A fitted model's guesses for real and hypothetical materials (not simulated directly):

1. Ge3 I2 O14 Zn3 (Pbcm): ML-r²SCAN static dielectric constant ε0 12